Output of a DFT surrogate (not calculations).

## Ba2LiCaMn2Bi2 (P63/mmc), Ca vacancy, in the growth that favours it most
ML-r²SCAN with HSE06 band edges results
remark: further charges may be stable
formation energy E_f of the defect with charge -1 for a Fermi level at the top of the valence band: 1.59 eV